Calculated results with some random noise added

polar orthorhombic hafnia in Pca2$_{1}$, Zr substituting for Hf paired with Al substituting for Hf | approximate DFT-HSE06 | (0/−) thermodynamic transition level above the valence band edge: 0.18 eV
4H-SiC in P63mc, Al on Si's site next to Be on Si's site | approximate DFT-HSE06 | (−/2−) thermodynamic transition level above the valence band edge: 1.05 eV
zinc-blende InP in F-43m, Sn on In's site next to Sn on In's site | approximate DFT-HSE06 | E$_{b}$ for Sn$_\text{In}^{+}$ + Sn$_\text{In}^{+}$ ⇌ (Sn$_\text{In}$–Sn$_\text{In}$)$^{2+}$ (positive means attraction): -0.39 eV
rutile titanium dioxide, Nb substituting for Ti paired with Al substituting for Ti | approximate DFT-HSE06 (remark: sensitive to the host's soft mode) | (0/−) thermodynamic transition level above the valence band edge: 2.95 eV